Estimates, from a fitted model

Columns: ML-estimated highest phonon frequency [cm⁻¹]; ML-estimated bulk modulus [GPa]; ML-estimated elastic modulus [GPa]; ML-estimated mean atomic volume [Å³ per atom]; ML-estimated thermal conductivity [W/(cm K)]
GaBrO is 770 28.9 46.3 20.9 0.0462
BaRu2O6 [P-31m] is 640 86 91 14.56 0.056
PdIrTe4 is 200 62 76 24.0 0.172
In0.98Al0.02Sb [F-43m] is 230 47.0 55 34.0 0.078
OV5 [C2/c] is 550 192 192 12.50 0.139
Na2La2Mn3O10 is 740 145 191 11.41 0.0283
NdSc3(BO3)4 is 1300 154 155 10.92 0.055
RbSnICl2 is 180 16.6 20.7 35.8 0.00484
Rb2CdGeO4 is 760 54 53 17.73 0.0185
K2Co(WO4)2 is 960 57 68 15.18 0.0199
EuNb6 is 220 124 94 20.0 0.181
Nb2PdC2 is 740 241 280 12.17 0.178
Rb2Al12GeSe20 is 440 27.9 40.7 26.3 0.0105
GdInSi is 300 72 103 22.5 0.132
Ga0.1Si0.9H0.016O1.972 is 1200 70 106 13.04 0.0498
Y2Fe4O9 is 730 162 188 11.77 0.065
Cs3DyFeBi3S9 is 340 31.4 41.1 29.6 0.0051
MnSbSe3 [R-3] is 230 34.1 41.8 24.9 0.0165